Estimated by a model fitted to DFT

[surrogate hybrid DFT (HSE06)] 4H-SiC, beryllium-iron pair (Be_Si–Fe_i): binding energy (positive if they attract) (Be_Si(-1) + Fe_i(+1) → Be_Si–Fe_i(0)) = 2.56 eV
[ML-predicted hybrid DFT (HSE06)] monoclinic HfO2, beryllium-iron pair (Be_Hf–Fe_Hf): binding energy (positive if they attract) (Be_Hf(+1) + Fe_Hf(+1) → Be_Hf–Fe_Hf(+2)) = 0.45 eV